Approximate values from a learned model for possibly hypothetical materials (not calculations)

amorphous Zr56Ti32Al12 oxide was studied in ML-r²SCAN+rVV10 (remark: a learned potential made the glass), where its elastic modulus equals 136 GPa.

A neutral Va(S) center in tetragonal InSH (P4/nmm, no. 129) (S-rich) was studied in ML-r²SCAN, where its ΔEf equals 1.84 eV.

Within an ML model of a dielectric-dependent hybrid with spin–orbit coupling, β-In0.25Ga1.75O3/β-Al0.5In0.5GaO3 on β-AlIn0.5Ga0.5O3(010) (remark: this method failed a lab check) is found to have a conduction-band edge of β-Al0.5In0.5GaO3 above that of β-In0.25Ga1.75O3 of 0.15 eV.

orthorhombic Cr3U5Mg2C10 (Cmm2, no. 35) was studied in ML-r²SCAN, where its plasma frequency ωp equals 1.00 eV.

Within ML-HSE, hexagonal W4Mo24BiRe7C36 (P-62m, no. 189) is found to have an estimated band gap Eg of 0.00 eV.

A Va(K) center in triclinic EuCa2SrK4Sb4 (P-1, no. 2) was studied in ML-HSE (remark: further charges may be stable), where its acceptor ionization energy (0/1−) equals 0.41 eV.

the SrZrxGe1−xO3 (x = 0.25)/AgTaxNb1−xO3 (x = 0.5) heterojunction grown on LSAT(001) was studied in an ML model of a dielectric-dependent hybrid with spin–orbit coupling (remark: this method failed a lab check), where its conduction-band edge of AgTa0.5Nb0.5O3 above that of SrZr0.25Ge0.75O3 equals -1.44 eV.

Pb on S's site in KLi3S2 (P-3m1) was studied in ML-HSE (remark: further charges may be stable), where its acceptor ionization energy (0/1−) equals 2.83 eV.

Within ML-r²SCAN+rVV10, monoclinic Cu2BiAs3 (Cc, no. 9) is found to have an E_form of 0.06 eV per atom.

Within ML-r²SCAN+U, monoclinic CrGdTeO6 (Cc, no. 9) is found to have an average electron effective mass of 1.19 m_0.

Within ML-r²SCAN, monoclinic Sn6PdRh (C2/m, no. 12) is found to have an E_form of -0.22 eV per atom.

Within ML-r²SCAN+rVV10, triclinic HgAs15 (P-1, no. 2) is found to have an estimated band gap Eg of 0.00 eV.

Within ML-r²SCAN+U, Sr2MnF6 (I4/mmm) is found to have a hole effective mass of 13.6 m_0.

fcc Pd(110) deposited on tetragonal CuAlS2(101) was studied in ML-r²SCAN+rVV10 with HSE06 band edges (remark: this method failed a lab check), where its n-type Schottky barrier height equals 2.02 eV.

monoclinic InLaBa2Se5 (P2/m, no. 10) was studied in ML-r²SCAN+rVV10, where its modulus of rigidity (G) equals 20.1 GPa.

amorphous Lu0.5Y0.5O1.09N0.27 on 4H-SiC was studied in ML-r²SCAN with hybrid band edges (remark: a learned potential made the glass; this method failed a lab check), where its conduction-band edge of Lu0.5Y0.5O1.09N0.27 above that of 4H-SiC equals -0.15 eV.

Im-3m Nb(110) on Pnma YF3(010) was studied in ML-r²SCAN+rVV10 with HSE06 band edges (remark: this method failed a lab check), where its n-type Schottky barrier height equals 3.17 eV.

orthorhombic W2ZrO7 (Pbam, no. 55) was studied in ML-GGA-PBEsol, where its bulk resistivity at room temperature equals 30.8 micro-ohm cm.

Within ML-r²SCAN+rVV10 with HSE06 band edges, cubic SnTe(110) on top of tetragonal InGaP2(112) [zincblende (110)], lattice match 2 is found to have a valence-band edge of SnTe above that of InGaP2 of 0.86 eV.

Within ML-r²SCAN+rVV10, cubic La4AsS3 (Pm-3m, no. 221) is found to have an E_form of -2.32 eV per atom.

Within ML-r²SCAN, the (0001) surface of Ba2Si2Tc2Bi4As3 (P-3m1) is found to have an electron work function of 3.87 eV.

orthorhombic Zn3CaO4 (Amm2, no. 38) was studied in ML-r²SCAN, where its average electron effective mass equals 0.28 m_0.

Within ML-r²SCAN+rVV10, monoclinic HoSeBr (P21/c, no. 14) is found to have a κL (avg., isotopically pure, 300 K, r2SCAN-BTE) of 1.82 W m-1 K-1.

Within ML-r²SCAN+rVV10, amorphous Ge52S48 (remark: a learned potential made the glass) is found to have an elastic modulus of 37.4 GPa.